Estimates, from a fitted model

Table. ML-estimated elastic constant C12 [GPa].
CuIF (No. 129) 27.5
Y$_2$MnO$_4$ 114
Ta$_{0.95}$Re$_{0.05}$ 160
HfN$_{0.748}$As$_{0.187}$ 127
Rb$_5$Y$_3$ReCl$_{18}$ 10.9
ZnKO$_2$ 49.2
HfTiB 93
Rb$_3$Ta$_5$Ge$_6$ 47.4